Machine-learning estimates, not calculations

With ML-estimated r2SCAN+rVV10, we obtain for Cmcm Ca3VN3(010) on F-43m ZnTe(111)A an ideal work of separation (W_sep) of 0.85 J/m2.

Calculations on C2/m NbAs2(001) on Fm-3m Ni(100) with ML-estimated r2SCAN+rVV10 yield an ideal work of separation (W_sep) of 3.77 J/m2.